Surrogate-model predictions

* rock-salt magnesia, nitrogen at the oxygen position adjacent to an interstitial fluorine atom: estimated HSE (remark: shallow levels aren't counted) (+2/+1) CTL below the CBM 5.32 eV